compound	space group	system	functional	remark	(+1/0) CTL above the VBM [eV]
LuTaO4 (lutetium tantalate)	P2/c, no. 13	Ta antisite on the Lu site	ML-hybrid DFT (HSE06)	further charges may be stable	4.9
Ba1 Bi4 Mg5	P-3m1, no. 164	Pr-for-Bi substitution	ML-hybrid DFT (HSE06)	further charges may be stable; 4f levels left out	0.3
N4 Si1 Zr2	I4_1/amd, no. 141	N interstitial	ML-r²SCAN with HSE06 band edges	further charges may be stable	0.8
ordered ZnSe0.25S0.75	P-43m, no. 215	Al-for-Zn substitution	ML-r²SCAN with HSE06 band edges	further charges may be stable	3.0